Properties predicted by machine learning for real and hypothetical materials:

* lithium scandium oxide (space group No. 8): ML-HSE predicted bandgap 5.55 eV
* Cmcm BaPd(010) on F-43m BN(110): ML-r²SCAN+rVV10 (remark: this method failed a lab check) interfacial work of separation 0.66 J m⁻²
* melt-quenched amorphous ZnO-SiO2-SnO2 (molar ratio 72:19:9): ML-r²SCAN (remark: a learned potential made the glass) static dielectric constant 11.1
* a-Y47B25W15Ta13: ML-r²SCAN (remark: a learned potential made the glass) ΔE_f 0.09 eV atom⁻¹
* Ge11H13IN2O2 (space group No. 4): ML-HSE predicted bandgap 2.63 eV
* Ir(111)/spinel-structured MgGa2O4(001) stack: ML-r²SCAN+rVV10 with HSE06 band edges Φ_Bn 2.08 eV
* GaAs0.0625Sb0.9375/Ge on Ge(110): ML-HSE06 with spin–orbit coupling (remark: this method failed a lab check) barrier height for holes going from GaAs0.0625Sb0.9375 to Ge 0.51 eV
* melt-quenched amorphous Se46Al31Si23: ML-r²SCAN with HSE06's shift (remark: a learned potential made the glass; this method failed a lab check) predicted optical band gap E_g from the Tauc plot 2.12 eV
* ScTa6Ge (space group Pmmn): ML-r²SCAN compression modulus 167 GPa
* BaTi2RuGe (space group No. 129): ML-r²SCAN predicted bandgap 0.00 eV
* Cs2LiCl3 (space group No. 63): ML-r²SCAN valence-band hole effective mass 4.6 m0
* ScCuSb (space group No. 62), (210) facet: ML-r²SCAN adsorption energy of NH3 calculated with the r²SCAN functional -1.16 eV